Neural-network predictions for possibly hypothetical materials

orthorhombic RbCdCl3 (rubidium cadmium chloride) (Pnma), sulfur replacing chlorine by ML-r2SCAN+rVV10 with HSE06 band edges (remark: further charges may be stable) → (0/1-) defect level above the top of the valence band 2.0 eV
trigonal BiFe4Te7(0001) slab (P3m1) by ML-RPBE → E_ads(H) from RPBE 0.3 eV